# Learned estimates of DFT results (not first-principles results)

Ca4 Mg4 Si8 Sn1 Zn3 (I4/mmm, #139); ML-r²SCAN; imaginary part of the dielectric constant due to interband transitions at 5 eV: 7.2